Estimates, from a fitted model

# ML-estimated forbidden gap [eV]; ML-estimated formation enthalpy per atom [eV/at.]
LaSbN2O: 2.23 -1.3
Zn3PN: 1.11 -0.23
Gd1.2Al2.8InSbSe9: 1.83 -1.0
TlIr1.48Pt0.52S4: 1.08 -0.45
LaBiPd: 0.08 -1.1
Sc8Zn3Cd2S17: 2.17 -1.7
Ni(OsO4)2: 1.28 -1.0
VSbSe5: 0.87 -0.38
Li0.75Na4.25CuSO2: 2.77 -1.4
VS3: 0.92 -0.8
Cd1.85Sr0.15Os2O7: 0.14 -1.3
Cu0.09Li0.91GaO2: 3.10 -2.2
KTm(SeO4)2 (#2): 4.71 -1.8
DyP0.04V0.96O4: 3.71 -3.2
KLiGa2Ge3Se10: 2.37 -0.71
Ba3Tm2Br2O5: 4.96 -3.4
Ca0.9Fe0.1Ce2S4: 1.95 -2.4
Al2Tl2FeO7: 2.33 -2.1
Cs0.8Rb0.2MgSb: 0.95 -0.68
GeH6CI3N: 1.59 -0.28
Bi2O0.3S2.7: 1.00 -0.39
NaEuTeSe4: 1.15 -1.0
EuHO2: 3.69 -2.6
RbNd2TlSe4: 1.91 -1.7
Ba2Se3O8: 4.57 -1.9
Al0.9Ga0.1N: 5.67 -1.6
AgInGeS4: 2.58 -0.54
Dy(AlTe2)3: 1.31 -0.9
Cd0.95Ba0.05O: 2.57 -1.4
Si4Ru: 0.65 -0.31
Rb2AgYI6: 3.19 -1.4
Ca0.06Sr0.94Nb2V2O11 (#8): 2.07 -2.8